ML-r2SCAN meta-GGA gives a largely disordered Re3Ca gate on a-SiO2 (remark: a learned potential made the glass; this method failed a lab check) an effective work function of 3.17 eV.
ML-r²SCAN+rVV10 with HSE06 band edges predicts that a Cc Ga2Se3(010)/Fd-3m Si(100) heterostructure, coincidence cell 2 has a valence offset (film less substrate) of -0.70 eV.
ML-HSE06 with spin–orbit coupling predicts that a GaAs0.3125Sb0.6875/In0.625Al0.3125Ga0.0625As0.1875P0.8125 heterostructure on a (001) InP substrate (remark: this method failed a lab check) has a hole barrier from the first layer into the second of 0.99 eV.
ML-r²SCAN+rVV10 with HSE06 band edges gives the Pm-3m BaNbO3(100)/P-3m1 La2O2S(0001) interface (remark: this method failed a lab check) an electron barrier of 0.75 eV.
ML-r2SCAN meta-GGA gives Ca5Y6Lu4Hf5Se30 (P21) a mean electron mass of 0.90 electron masses.
ML-r2SCAN meta-GGA predicts that PbAl3I6 (C2/m) has a shear modulus of 4.23 GPa.
ML-HSE06 hybrid DFT gives SmTe2 (P4/nmm) (remark: 4f levels left out) a predicted band gap of 0.00 eV.
ML-r2SCAN meta-GGA gives In2MgBaGe (Imm2) a shear modulus of 25.5 GPa.